Machine-learning estimates for materials that may not exist

With ML-r2SCAN with HSE06 band edges, we obtain for arsenic-site chromium in Ta₄Co₅As₅ (space group I4̄, #82) (remark: further charges may be stable) a (+/0) defect level above the top of the valence band of 0.76 eV.

With ML-DD-RSH-CAM, we obtain for scandium-site aluminum in Cu₂ScGeSeS₃ (space group Cm, #8) (remark: further charges may be stable) a (0/-) defect level above the top of the valence band of 1.78 eV.

With ML-r2SCAN+rVV10 with HSE06 band edges, we obtain for ML phosphorene contacted by AuAl₂(111) (remark: this method failed a lab check) an n-type Schottky barrier of 0.42 eV.

Calculations on La6Co23 (space group Fm-3m) with ML-DFT-r2SCAN yield a shear modulus G of 34.8 GPa.

Calculations on ScVN₂(112) (space group P4/mmm, #123) with ML-DFT-r2SCAN yield a H adsorption energy (r2SCAN) of -0.27 eV.

With ML-DFT-r2SCAN, we obtain for the (10-1) surface of CaAl2O4 (space group P21) (from the bulk band edges) an ionization energy of 7.16 eV.

With ML-r2SCAN+rVV10 with HSE06 band edges, we obtain for Al₃Sc(111) in contact with PbWO₄(001) an n-type Schottky barrier of 1.04 eV.

With ML-r2SCAN+rVV10, we obtain for Lu₆Sc₆Fe₄Bi₄O₅ (space group P4/mmm, #123) a bulk modulus B0 of 99 GPa.

With ML-DFT-r2SCAN, we obtain for a neutral vacant cerium site in Ce₂P₃N₇ (space group C2/c, #15) (Ce-rich conditions) a defect formation energy of 6.49 eV.

Calculations on NaPrZrSiSe6 (space group P1) with ML-r2SCAN and r2SCAN+rVV10 yield an electronic part of the relative permittivity (εel) of 6.84.

Calculations on a monoclinic InTaO₄(110)/rhombohedral RbHoSe₂(101̄4) stack with ML-r2SCAN+rVV10 with HSE06 band edges (remark: 4f levels left out) yield a barrier height for holes going from the film to the substrate of -2.87 eV.

With ML-r2SCAN+rVV10, we obtain for H17C12N11O4 (space group Cm) a predicted Eg of 3.00 eV.

With ML-r2SCAN+rVV10, we obtain for Te-Sn-La glass (17 at.% Sn and 11 at.% La, balance Te) (remark: a learned potential made the glass) a formation energy per atom (E_form) of -0.28 eV atom⁻¹.

With ML-r2SCAN+rVV10, we obtain for the interchange of one K atom and one In atom in K₃InSe₃ (space group P2₁3, #198) (charge: 0) an E_f (close antisite pair) of 1.93 eV.

Calculations on AlAs0.3125Sb0.6875/AlAs0.75P0.25 on InAs(001) with ML-HSE06 + spin-orbit coupling (remark: this method failed a lab check) yield a barrier height for electrons going from the first layer to the second layer of -0.54 eV.

With ML-r2SCAN+rVV10, we obtain for Nb(110) in contact with WO₃(001) (remark: this method failed a lab check) an ideal work of separation (W_sep) of 2.72 J/m².

Calculations on LiMg₂GaS₄ (space group I4₁/amd, #141) with ML-r2SCAN and r2SCAN+rVV10 yield a total (electronic + ionic) dielectric constant of 12.6.

With ML-r2SCAN+D4, we obtain for RbAuThTe₃(010) (space group Cmcm, #63) an ionization energy of 2.97 eV.

Calculations on tetragonal ZnSiAs₂(110) covered by body-centered tetragonal In(110) with ML-r2SCAN+rVV10 with HSE06 band edges (remark: this method failed a lab check) yield an n-type Schottky barrier of 1.14 eV.

Calculations on the AlAsSb (Sb fraction 0.8125)/AlGaSb (Al fraction 0.0625) interface grown on GaSb(001) with ML-HSE06 + spin-orbit coupling (remark: this method failed a lab check) yield a barrier height for holes going from the first layer to the second layer of -0.51 eV.

With ML-HSE06 + spin-orbit coupling, we obtain for Hg0.375Cd0.625S0.3125Te0.6875/Hg0.375Cd0.625Se0.5625Te0.4375 on MgS(001) (remark: this method failed a lab check) a barrier height for electrons going from the first layer to the second layer of -0.12 eV.

Calculations on CaPdIr2 (space group Pmmn) with ML-DFT-r2SCAN yield a bulk modulus B0 of 139 GPa.

With ML-DFT-r2SCAN, we obtain for InFe₂Co₄Ni₄Rh (space group P4/m, #83) an electron-phonon resistivity at 300 K of 7.0 micro-ohm cm.

Calculations on Fr2Rh3S4 (space group Fmmm) with ML-HSE06 with spin-orbit coupling where it matters, averaged at 300 K, over all directions yield a direction-averaged hole mass from HSE06 of 2.23 m_0.